Estimated by a model fitted to DFT

ML-r2SCAN+rVV10 predicts that I4/mmm In(001)/C2/m Sc2Si2O7(110) (remark: this method failed a lab check: work of separation) has a work of separation of 0.37 J/m2. ML-r2SCAN+rVV10 gives P6_3/mmc Ti(10-11)/Fm-3m HfB12(110) a work of separation of 6.12 J/m2. ML-r2SCAN+rVV10 predicts that Fm-3m InTe(100)/I4_1/amd Zr9S2(001) has a work of separation of 2.56 J/m2. ML-r2SCAN+rVV10 predicts that P6_3/mmc Cd(10-10)/Fm-3m Cu(110) has a work of separation of 2.37 J/m2. ML-r2SCAN+rVV10 gives P2_1/c Sr2B2O5(101)/P-31m PbSb2O6(10-11) a work of separation of 1.05 J/m2. ML-r2SCAN+rVV10 gives P6/mmm ScB2(10-11) on I-42d CuPN2(100) (remark: this method failed a lab check: work of separation) a work of separation of 2.88 J/m2. ML-r2SCAN+rVV10 predicts that Im-3m Nb(100)/Fm-3m NaBr(110) (remark: this method failed a lab check: work of separation) has a work of separation of 0.68 J/m2. ML-r2SCAN+rVV10 gives Fm-3m Ag(110)/Cmcm CaAg(001) a work of separation of 1.92 J/m2. ML-r2SCAN+rVV10 gives P4/mmm FePt(101)/P6_3/mcm Zr5Al3C(10-11) a work of separation of 3.41 J/m2. ML-r2SCAN+rVV10 gives Cmmm Nb5B6(010) on R-3m CdCl2(0001) (remark: this method failed a lab check: work of separation) a work of separation of 1.3 J/m2. ML-r2SCAN+rVV10 gives Pbcn Rh2O3(100)/Fm-3m CeO2(110) a work of separation of 1.8 J/m2. ML-r2SCAN+rVV10 gives Pm-3m SrZrO3(110)/Fd-3m Co3O4(110) a work of separation of 2.57 J/m2.